All values below are estimates from a machine-learned model of what the named method would give, not calculations or measurements. Some random noise has been added.

According to ML-estimated HSE06, the trap binding energy (last interstitial only, all species neutral, positive if trapped) for a single platinum interstitial added to the dopant-decorated vacancy GaV in α-Ge equals 4.1 eV.
The ML-estimated HSE06 number for the binding energy E_b for neutral pair from neutral constituents (energy released on pairing) of the Zr_i-C_Ge complex in α-Ge is 0.8 eV.
For reference, the ML-estimated HSE06 binding energy (positive if they attract) (between neutral defects) for H on Ge's site next to Sc on Si's site in zinc-blende SiGe (F-43m, an ordered alloy) is about 2.50 eV.
The ML-estimated HSE06 result for the binding energy (positive if they attract) (between neutral defects) of the (Sn_Si + Pt_i) complex in Si is 0.2 eV.
Our ML-estimated HSE06 estimate of the total cluster binding energy for a single In3CV defect in Si-I (remark: all defects neutral) is 5.0 eV.
Within ML-estimated HSE06, the neutral-interstitial binding energy for diamond-cubic Ge (Fd-3m) containing a single titanium interstitial attached to the dopant-decorated vacancy Bi2V comes to 2.32 eV.
In the case of the copper interstitial trapped by a dopant-vacancy complex of composition B2V in Si (remark: all defects neutral), the binding energy of the added interstitial from ML-estimated HSE06 is 3.0 eV.
Result for the complex formed when one copper atom in an interstitial position joins a complex of one vacancy and one Ge on adjoining lattice sites in diamond cubic silicon (Fd3̄m, no. 227), ML-estimated HSE06 level, capture energy (drop in energy on adding one neutral interstitial to the neutral cluster): 3.8 eV.
The ML-estimated HSE06 number for the binding energy of the complex for neutral pair from neutral constituents (isolated defects minus complex) of Sr at the Ge position next to a B interstitial defect in zinc-blende Si0.5Ge0.5 (an ordered alloy) is 3.5 eV.
Density functional theory with ML-estimated HSE06 puts the Eb for neutral defects (isolated defects minus complex) for a defect pair of an interstitial Na atom and an interstitial Na atom in diamond-cubic Ge at 0.86 eV.
